Machine-learning estimates, not calculations

formula, space group, system, method, remark, result
HfZrO4, Pc, "Y on Hf's site next to Zn on Hf's site, an ordered alloy", ML-predicted HSE06, shallow levels aren't counted, transition level ε(1-/3-) measured from the VBM 1.5 eV
zinc-blende GaAs, -, complex of Li at an interstitial site and an As-on-Ga antisite defect, estimated HSE06, shallow levels aren't counted, transition level ε(2+/1+) measured from the VBM 0.24 eV